Estimated by a model fitted to DFT

fluorite CaF2, Cu atom at an interstitial site with charge 0 | estimated r2SCAN | activation energy for migration: 1.13 eV
NiSi2 (space group Fm-3m), Bi_Si–V_Si pair, fluorite-type | ML-predicted r2SCAN | kinetic barrier to long-range diffusion: 1.99 eV
SiO2 (space group P3221), F migration by the vacancy mechanism, α-quartz, on O's site, paired with a vacancy of O, charge +3 | ML-r2SCAN | rate-limiting migration barrier: 3.28 eV
Ge (space group Fd-3m), interstitial silicon diffusion, diamond-cubic, charge -2 | ML-estimated r2SCAN | migration energy: 0.71 eV
hafnon, HfSiO4, +1 state of interstitial Bi atoms | estimated r2SCAN | activation energy for migration: 0.46 eV
InP, Cl substituting P and migrating via a P vacancy with charge +1, zinc-blende | ML-HSE06 | activation energy for migration: 2.27 eV
wurtzite BeO, O-site F with an adjacent O vacancy [-1] | ML-estimated r2SCAN | hopping barrier for long-range diffusion: 5.15 eV
SiC (space group P63mc), interstitially diffusing O, q = +2, 4H | ML-predicted HSE06 | migration barrier: 3.09 eV
orthorhombic YF3, 0 state of Te(i) | ML-predicted r2SCAN | migration enthalpy: 0.58 eV
β-Si3N4, interstitially diffusing Cr [+3] | surrogate r2SCAN | long-range migration barrier: 0.56 eV
bixbyite Y2O3, Ar_i(0) | surrogate r2SCAN | migration enthalpy: 1.38 eV
GeO2 (space group P3121), Pt in interstitial configuration in the +1 charge state, α-quartz | ML-estimated r2SCAN | rate-limiting migration barrier: 0.74 eV